Machine-learning estimates for possibly hypothetical materials.

At the ML-DFT-r2SCAN level, the (111) facet of Cu4 Hf1 Rh1 (F-43m, cubic) shows a surface energy γ of 2.0 J m-2.

According to ML-DFT-r2SCAN, the (101) facet of Bi2 Ca1 S4 (P42/nmc, tetragonal) has a surface energy γ of 0.4 J m-2.

At the ML-r2SCAN+rVV10 level, the (101) facet of Au1 Mn1 Te4 (P2/m, monoclinic) shows a surface energy γ of 0.4 J m-2.

According to ML-r2SCAN+rVV10, the (110) facet of Mg3 S5 Sr2 (Cmc21, orthorhombic) has a surface energy γ of 0.8 J m-2.